At the ML-DFT-r2SCAN level, amorphous Sr58As33La9 oxide (remark: a learned potential made the glass) shows a formation energy of -2.82 eV/atom.
According to ML-r2SCAN+D3, amorphous Ga40Sb12S48 (remark: a learned potential made the glass) has a formation energy of -0.54 eV/atom.
At the ML-DFT-r2SCAN level, amorphous SiScON (29.3 at.% Si, 8.3 at.% Sc, 44.9 at.% O and 17.5 at.% N) (remark: a learned potential made the glass) shows a formation energy of -2.47 eV/atom.
At the ML-r2SCAN+D3 level, amorphous As-Te (37 at.% Te, balance As) (remark: a learned potential made the glass) shows a formation energy of 0.12 eV/atom.